Estimates from a network trained on simulations for possibly hypothetical materials:

With ML-HSE06, we obtain for cobaltomenite (CoSeO3·2H2O) an estimated energy band gap of 4.73 eV.
Calculations on CuAuTe (space group C2/m) with ML-HSE06 yield an estimated energy band gap of 0.00 eV.
With ML-HSE06, we obtain for C18H8Ga2N4O4 (space group P-1) an estimated energy band gap of 2.90 eV.
Calculations on Nb4Mo4N2O27 (space group P4/ncc) with ML-HSE06 yield an estimated energy band gap of 3.24 eV.
With ML-HSE06, we obtain for La3O4I (space group P2/c) an estimated energy band gap of 4.63 eV.
Calculations on ZnGa2Se3S (space group P1) with ML-G0W0 with spin-orbit coupling yield an estimated energy band gap of 3.00 eV.
With ML-HSE06, we obtain for Na3PaNp2Sb6 (space group C2/m) an estimated energy band gap of 0.52 eV.
Calculations on TlFeTeO6 (space group P312) with ML-HSE06 yield an estimated energy band gap of 1.97 eV.
Calculations on SrMg3Si4O12 (space group C2) with ML-HSE06 yield an estimated energy band gap of 6.67 eV.
Calculations on HoLuSc3Te3 (space group Cmcm) with ML-HSE06 (remark: 4f levels left out) yield an estimated energy band gap of 0.00 eV.
With ML-HSE06, we obtain for PtIn6Si2S9 (space group Fm-3m) an estimated energy band gap of 1.77 eV.
With ML-DD-RSH-CAM, we obtain for Na6O(SeO4)2 (space group Fm-3m) an estimated energy band gap of 6.33 eV.